Surrogate-model predictions

Task: estimate the surrogate HSE06 result for the first-neighbour pair formed by substitutional Sc on the Ga site and As occupying one In site in crystalline InGaZnO4, with Ga and Zn ordered in rows (remark: shallow levels aren't counted).
Answer: position of the +2/0 level above the VBM 2.48 eV

Q: What does surrogate HSE06 give for substitutional B on the Ga sublattice paired with W replacing a Ga atom in wurtzite GaN?
A: The reaction energy gain for B_Ga(0) + W_Ga(+3) → B_Ga–W_Ga(+3) is 0.31 eV.

Q: What does estimated HSE06 give for the Be_Zn-Co_i pair in zinc-blende ZnS?
A: The binding energy for E_F pinned at the conduction band's bottom is 0.36 eV.

Task: estimate the ML-HSE06 result for a nearest-neighbor pair of interstitial Ni and a Na atom at an interstitial site in diamond cubic Si (Fd-3m).
Answer: E_B (neutral) 0.06 eV

Q: What does ML-predicted HSE06 give for Ca on the In sublattice adjacent to Ti occupying one In site in bixbyite In2O3 (Ia-3) (remark: shallow levels aren't counted)?
A: The ε(+2/+1) above the valence band maximum is 0.1 eV.

Q: What does surrogate DFT-HSE06 give for vanadium at an interstitial site adjacent to Re replacing Hf in monoclinic hafnium dioxide (remark: shallow levels aren't counted)?
A: The (0/1+) thermodynamic transition level above the valence band edge is 3.83 eV.

Task: estimate the estimated HSE06 result for substitutional calcium on the silicon sublattice paired with substitutional hafnium on the silicon sublattice in β-Si3N4.
Answer: binding energy (attraction positive) for Ca_Si(+1) + Hf_Si(0) → Ca_Si–Hf_Si(+1) 0.47 eV

Task: estimate the surrogate HSE06 result for Sn migration by the interstitial mechanism in YOF (R-3m) (rhombohedral, charge +4).
Answer: migration barrier 2.57 eV

Q: What does ML-predicted HSE06 give for B on Ti's site next to Fe on Ti's site in antiferrodistortive SrTiO3?
A: The energy released by the reaction B_Ti(-1) + Fe_Ti(+1) → B_Ti–Fe_Ti(0) is 0.17 eV.

Task: estimate the ML-r2SCAN result for Ga substituting C and migrating via a C vacancy carrying total charge -1 in C (diamond-cubic).
Answer: diffusion barrier 9.14 eV

Task: estimate the ML-estimated HSE06 result for a nearest-neighbor pair of a Ni interstitial and a Zr atom occupying a Ga site in β-Ga2O3.
Answer: binding energy with the Fermi level at mid-gap -0.88 eV

Task: estimate the ML-HSE06 result for Cl on the N site next to substitutional Mn on the Al sublattice in wurtzite AlN.
Answer: pair binding energy (Cl_N(+2) + Mn_Al(+1) → Cl_N–Mn_Al(+3)) -0.73 eV

Task: estimate the estimated HSE06 result for the Ca_Si-Ga_C complex in 4H-SiC (P63mc).
Answer: binding energy (positive if they attract) (between neutral defects) 1.89 eV

Q: What does ML-HSE06 give for Re on the Zn sublattice adjacent to one Zn atom in an interstitial position in B4 ZnO?
A: The complex binding energy with E_F at the valence band's top is -2.42 eV.

Task: estimate the ML-predicted HSE06 result for the 1NN complex of Si at a site normally held by O with Be on the Ti sublattice in anatase TiO2.
Answer: Fermi-level-dependent binding energy at the conduction band's bottom 0.2 eV

Q: What does ML-HSE06 give for B substituting for Ga next to Se in place of one P atom in zinc-blende GaP?
A: The energy released by the reaction B_Ga(0) + Se_P(+1) → B_Ga–Se_P(+1) is -0.02 eV.

Task: estimate the surrogate HSE06 result for the nearest-neighbour configuration of a vacant As site and a single Cr interstitial in cubic GaAs.
Answer: energy gain upon v_As(0) + Cr_i(+1) → v_As–Cr_i(+1) 1.72 eV

Task: estimate the ML-HSE06 result for interstitial Pd diffusion in SiGe (F-43m) (ordered zinc-blende, charge +1).
Answer: migration energy 0.33 eV

Task: estimate the surrogate HSE06 result for the 1NN complex of the V_Hf defect with one W atom in place of a host Zr atom in HfZrO4 (Pc) (an ordered alloy).
Answer: binding energy of the complex formed via W_Zr(-3) + v_Hf(-4) → W_Zr–v_Hf(-7) -1.16 eV

Task: estimate the ML-estimated HSE06 result for P on Si's site next to S on O's site in α-quartz SiO2 (remark: shallow levels aren't counted).
Answer: transition level below conduction band (+2/+1) 7.76 eV

Q: What does estimated HSE06 give for Hf migration by the interstitial mechanism in ZnSe (F-43m) (zinc-blende, charge 0)?
A: The activation energy for migration is 1.33 eV.

Task: estimate the surrogate r2SCAN result for interstitial I diffusion in GeO2 (P3121) (α-quartz, charge +3).
Answer: rate-limiting migration barrier 1.01 eV

Task: estimate the estimated HSE06 result for Sn on the Cd sublattice paired with F occupying one Te site at nearest-neighbour distance in zinc-blende CdTe (F-43m).
Answer: binding energy of the neutral pair 0.88 eV

Task: estimate the ML-estimated HSE06 result for Ta on Al's site next to interstitial Al in α-Al2O3 (remark: shallow levels aren't counted).
Answer: thermodynamic charge transition level (+1/0) from the valence band 6.31 eV

Task: estimate the surrogate HSE06 result for a nearest-neighbor pair of titanium substituting for lanthanum and a selenium atom occupying an oxygen site in rhombohedral LaAlO3 (R-3c) (remark: shallow levels aren't counted).
Answer: +5/+3 charge-state transition energy above the VBM 0.66 eV

Q: What does estimated HSE06 give for the P_Ge substitutional defect next to Zr substituting for Ge in diamond-cubic Ge (Fd-3m)?
A: The defect-pair binding energy for P_Ge(+1) + Zr_Ge(0) → P_Ge–Zr_Ge(+1) is 0.36 eV.

Q: What does surrogate HSE06 give for the nearest-neighbour configuration of In on the Si sublattice and one P atom in place of a host Si atom in ZrSiO4 (I41/amd) (remark: shallow levels aren't counted)?
A: The ε(0/-2) referenced to the valence band edge is 5.79 eV.

Q: What does estimated HSE06 give for the Be_B substitutional defect and Ti on the B sublattice side by side in zinc-blende BAs?
A: The binding energy (positive if they attract) (between neutral defects) is 1.63 eV.

Q: What does ML-r2SCAN give for diffusing As interstitials in charge state +3 in ZnTe (F-43m) (zinc-blende)?
A: The kinetic barrier to long-range diffusion is 0.98 eV.

Q: What does surrogate HSE06 give for the nearest-neighbour pair of As at a site normally held by Ce and Sc occupying one Ce site in cubic CeO2 (remark: shallow levels aren't counted)?
A: The transition level above valence band (0/-2) is 2.73 eV.

Q: What does ML-estimated HSE06 give for a single Nb atom replacing Zr directly beside one Te atom in place of a host O atom in monoclinic ZrO2 (P21/c) (remark: shallow levels aren't counted)?
A: The energy of the -1/-2 transition above the valence band top is 5.14 eV.

Q: What does surrogate HSE06 give for one H atom in an interstitial position immediately neighbouring Y at a site normally held by In in zinc-blende InP?
A: The energy released by the reaction Y_In(0) + H_i(-1) → Y_In–H_i(-1) is 0.26 eV.